Machine-learning estimates, not calculations

Calculations on a complex of the Sb-on-B substitution and one Br atom in place of a host N atom at nearest-neighbour separation in BN (F-43m) with estimated HSE06 yield a charge-conserving binding energy for Br_N(+2) + Sb_B(0) → Br_N–Sb_B(+2) of 0.4 eV.

With surrogate HSE06, we obtain for one Mg atom in place of a host Si atom in the first coordination shell of Na at an interstitial site in β-Si3N4 a binding energy (positive if they attract) (Mg_Si(-1) + Na_i(+1) → Mg_Si–Na_i(0)) of 1 eV.

Calculations on one P atom in place of a host Ga atom and the As monovacancy on neighbouring sites in zinc-blende GaAs with ML-HSE06 yield a fixed-charge binding energy (q = +2) of 0.81 eV.

Calculations on Sn in interstitial configuration with charge 0 in Si2N2O (orthorhombic) with surrogate r2SCAN yield a migration barrier of 0.86 eV.

With surrogate HSE06, we obtain for substitutional I on the O sublattice paired with a Mn_Al substitution in α-Al2O3 a defect-pair binding energy for I_O(+1) + Mn_Al(0) → I_O–Mn_Al(+1) of 0.96 eV.

Calculations on interstitial Na in the first coordination shell of a single C interstitial in SiGe, ordered as zinc blende (the real alloy is random) with surrogate HSE06 yield a binding energy (positive if they attract) (C_i(-2) + Na_i(+1) → C_i–Na_i(-1)) of 1.29 eV.

Calculations on the vanadium interstitial next to palladium at a substitutional site in diamond cubic Si (Fd-3m) with ML-HSE06 (remark: shallow levels aren't counted) yield a (0/+) thermodynamic transition level below the conduction band edge of 0.5 eV.

Calculations on the Ta_Hf substitutional defect immediately neighbouring the Cr_i defect in ferroelectric orthorhombic HfO2 with estimated HSE06 yield a pair binding energy at total charge +5 of -0.31 eV.

Calculations on a complex of aluminum replacing an indium atom and beryllium at an indium site in bixbyite In2O3 with estimated HSE06 (remark: shallow levels aren't counted) yield an energy of the 0/-1 transition above the valence band top of 1.33 eV.

With ML-HSE06, we obtain for a complex of a single Mg atom replacing Zr and the Al-on-Zr substitution at nearest-neighbour separation in Hf0.5Zr0.5O2 in hafnia's polar orthorhombic form, with Hf and Zr in alternate (001) planes a fixed-charge binding energy for Al_Zr(0) + Mg_Zr(0) → Al_Zr–Mg_Zr(0) of 1.42 eV.

With ML-r2SCAN, we obtain for zirconium migration by the vacancy mechanism in GaN (P63mc) (wurtzite, on Ga's site, paired with a vacancy of Ga, charge -2) an activation energy for migration of 2.4 eV.

Calculations on a nearest-neighbor pair of rhenium replacing a gallium atom and nitrogen replacing a phosphorus atom in zinc-blende GaP with estimated HSE06 yield a binding energy of the complex formed via N_P(0) + Re_Ga(+1) → N_P–Re_Ga(+1) of 0.2 eV.

Calculations on Te interstitial [+2] in ZnS (F-43m) (zinc-blende) with ML-r2SCAN yield a long-range migration barrier of 1 eV.

Calculations on the Zn-on-O substitution next to Be at an interstitial site in InGaZnO4 (P2/m) (an ordered alloy) with ML-HSE06 (remark: shallow levels aren't counted) yield a +6/+4 charge-state transition energy above the VBM of 0.83 eV.

Calculations on indium on the zinc site next to a beryllium interstitial in zincite (ZnO) with ML-predicted HSE06 yield an energy lowering upon pairing, In_Zn(+1) + Be_i(+2) → In_Zn–Be_i(+3) of -1.1 eV.

With ML-HSE06, we obtain for Cd substituting for Y paired with F at an O site in bixbyite Y2O3 a binding energy for all-neutral constituents of 4.75 eV.

With ML-predicted HSE06, we obtain for an Ag_C substitution next to Al at a Si site in 4H-SiC (P63mc) (remark: shallow levels aren't counted) a +1/0 level, VBM-referenced of 0.9 eV.

Calculations on the As_Si-Sn_Hf complex in HfSiO4 (I41/amd) with estimated HSE06 yield a pair binding energy (As_Si(+1) + Sn_Hf(0) → As_Si–Sn_Hf(+1)) of 0.05 eV.

Calculations on a complex of Lu replacing a Sn atom and the Sn vacancy in litharge-type SnO with ML-estimated HSE06 (remark: shallow levels aren't counted) yield a transition level below conduction band (-2/-3) of 0.25 eV.

With ML-HSE06, we obtain for the Zn_La-K_i complex in rhombohedral LaAlO3 (R-3c) an equilibrium binding energy at mid-gap of 0.8 eV.

With ML-predicted r2SCAN, we obtain for K_Ti with a neighbouring V_Ti in Ti (P63/mmc) (hcp) an energy barrier for diffusion (excluding formation) of 1.27 eV.

Calculations on B occupying one Al site with interstitial Al as its nearest neighbour in wurtzite AlN with ML-HSE06 yield an energy released by the reaction B_Al(0) + Al_i(+3) → B_Al–Al_i(+3) of 2.08 eV.

Calculations on the 1NN complex of Li at a site normally held by In with the Ni_i defect in zinc-blende InP (F-43m) with surrogate HSE06 yield a binding energy (positive if they attract) (between neutral defects) of 2.2 eV.

Calculations on the Sb_Sn-Mn_i pair in rutile SnO2 with estimated HSE06 yield a binding energy for all-neutral constituents of 0.07 eV.

With surrogate HSE06, we obtain for interstitial W atoms [+3] in TiO2 (rutile) a diffusion barrier of 2.02 eV.

Calculations on one Sn atom in place of a host Ge atom with S at a site normally held by O as its nearest neighbour in rutile GeO2 (P42/mnm) with ML-HSE06 yield a complex binding energy for total charge +2 of 0.04 eV.

Calculations on Ti on W's site next to interstitial Co in bulk 2H-WS2 with ML-HSE06 (remark: shallow levels aren't counted) yield a position of the 0/-1 level above the VBM of 0.2 eV.

Calculations on the Al_Ge-Ni_i complex in Ge-I with ML-predicted HSE06 (remark: shallow levels aren't counted) yield a E(0/-1) − E_VBM of 0.29 eV.

With surrogate r2SCAN, we obtain for the N_Ta–V_Ta complex in bcc Ta a migration barrier of 1.3 eV.

Calculations on the Cl_Se-Mg_W pair in 2H-WSe2 (P63/mmc) with ML-estimated HSE06 (remark: shallow levels aren't counted) yield a +1/0 thermodynamic level (from VBM) of 0.07 eV.

With estimated HSE06, we obtain for the Cu interstitial with O at an interstitial site as its nearest neighbour in α-quartz SiO2 a binding energy evaluated at the conduction band's bottom of -0.59 eV.

Calculations on Si on the Mo site beside Mg in place of one Mo atom in molybdenite (MoS2) (P63/mmc) with surrogate HSE06 (remark: shallow levels aren't counted) yield a E(0/-1) − E_VBM of 0.29 eV.